Estimated by a model fitted to DFT

## cubic YP (100) covered by cubic ScPd3 (111)
ML-estimated r2SCAN+rVV10 results
work of separation: 2.07 J/m²

## Pnma Ir3Si4(100) on R-3m Sr3V2O8(01-12)
ML-estimated r2SCAN+rVV10 results
remark: this method failed a lab check: work of separation
work of separation: 1.52 J/m²

## SnSe (100) [Pnma] covered by cubic Pd (100)
ML-estimated r2SCAN+rVV10 results
remark: this method failed a lab check: work of separation
work of separation: 2.02 J/m²

## cubic HfN (100) covered by cubic NiSi2 (111)
ML-estimated r2SCAN+rVV10 results
work of separation: 2.42 J/m²

## orthorhombic Bi2SiO5 (100) covered by orthorhombic Ga (001)
ML-estimated r2SCAN+rVV10 results
remark: this method failed a lab check: work of separation
work of separation: 0.86 J/m²

## orthorhombic CrSBr (001) covered by cubic NbIr3 (110)
ML-estimated r2SCAN+rVV10 results
remark: this method failed a lab check: work of separation
work of separation: 0.86 J/m²

## orthorhombic Ca2Si (011) covered by tetragonal CrO2 (110)
ML-estimated r2SCAN+rVV10 results
remark: this method failed a lab check: work of separation
work of separation: 2.8 J/m²

## P6/mmm AlB2(10-11) on P21/c Co2Al9(011)
ML-estimated r2SCAN+rVV10 results
work of separation: 2.64 J/m²

## tetragonal Y2Ge2O7 (001) covered by cubic KBr (100)
ML-estimated r2SCAN+rVV10 results
work of separation: 0.61 J/m²

## rhombohedral Cr2O3 (0001) covered by monoclinic TaAs2 (10-1)
ML-estimated r2SCAN+rVV10 results
remark: this method failed a lab check: work of separation
work of separation: 0.83 J/m²

## hexagonal LaCu2 (10-10) covered by orthorhombic TaIrTe4 (001)
ML-estimated r2SCAN+rVV10 results
work of separation: 1.33 J/m²

## cubic LaH2 (111) covered by hexagonal NbSi2 (10-11)
ML-estimated r2SCAN+rVV10 results
work of separation: 2.16 J/m²

## P42/mnm MgF2(100) on P3221 SiO2(10-11)
ML-estimated r2SCAN+rVV10 results
work of separation: 1.66 J/m²

## P63/mmc Co(0001) on Pnma YCuS2(001)
ML-estimated r2SCAN+rVV10 results
remark: this method failed a lab check: work of separation
work of separation: 1.51 J/m²

## cubic NdN (100) covered by rhombohedral Y2C (0001)
ML-estimated r2SCAN+rVV10 results
remark: this method failed a lab check: work of separation
work of separation: 1.44 J/m²

## Ni (111) bonded to BaWO4 (001) (scheelite structure)
ML-estimated r2SCAN+rVV10 results
remark: this method failed a lab check: a work of adhesion's change between two substrates
work of separation: 0.74 J/m²

## P-3m1 HfTe2(0001) on C2/m Y2Si2O7(110)
ML-estimated r2SCAN+rVV10 results
remark: this method failed a lab check: work of separation
work of separation: 0.41 J/m²

## P63/mmc Ru(0001) on P-3m1 Ti2O(10-10)
ML-estimated r2SCAN+rVV10 results
work of separation: 5.77 J/m²

## monoclinic ScNbO4 (010) covered by hexagonal Pd2Si (10-10)
ML-estimated r2SCAN+rVV10 results
remark: this method failed a lab check: work of separation
work of separation: 0.81 J/m²

## orthorhombic Cu3Sn (100) covered by orthorhombic IrSi (101)
ML-estimated r2SCAN+rVV10 results
work of separation: 2.48 J/m²

## cubic Nb3Te (110) covered by cubic LuIr2 (110)
ML-estimated r2SCAN+rVV10 results
work of separation: 6.77 J/m²

## orthorhombic NiSi (001) covered by cubic LaTe (100)
ML-estimated r2SCAN+rVV10 results
work of separation: 1.7 J/m²

## cubic RuSi (110) covered by cubic NbIr3 (110)
ML-estimated r2SCAN+rVV10 results
remark: this method failed a lab check: work of separation
work of separation: 5.03 J/m²

## cubic SrTiO3 (100) covered by cubic VRh3 (110)
ML-estimated r2SCAN+rVV10 results
remark: this method failed a lab check: work of separation
work of separation: 2.53 J/m²

## tetragonal MgSiAs2 (101) covered by hexagonal VB2 (10-12)
ML-estimated r2SCAN+rVV10 results
remark: this method failed a lab check: work of separation
work of separation: 2.41 J/m²

## tetragonal Si3Ge (112) [diamond structure (110)] covered by tetragonal Cu2S (100)
ML-estimated r2SCAN+rVV10 results
work of separation: 1.15 J/m²

## monoclinic LaVO4 (010) covered by monoclinic Nb2Se (001)
ML-estimated r2SCAN+rVV10 results
remark: this method failed a lab check: work of separation
work of separation: 0.98 J/m²

## hexagonal Ti2InN (0001) covered by cubic Ni3Ge (100)
ML-estimated r2SCAN+rVV10 results
work of separation: 5.69 J/m²

## rhombohedral Bi (01-12) covered by orthorhombic Co2Si (001)
ML-estimated r2SCAN+rVV10 results
work of separation: 1.91 J/m²

## cubic Cu2O (111) covered by cubic TmTl (111)
ML-estimated r2SCAN+rVV10 results
remark: this method failed a lab check: work of separation
work of separation: 2.78 J/m²

## R-3m PdCoO2(0001) on P63/mmc Tb(10-11)
ML-estimated r2SCAN+rVV10 results
work of separation: 5.8 J/m²

## I4/mcm TiSb2(101) on P42/mnm MoO2(100)
ML-estimated r2SCAN+rVV10 results
work of separation: 1.23 J/m²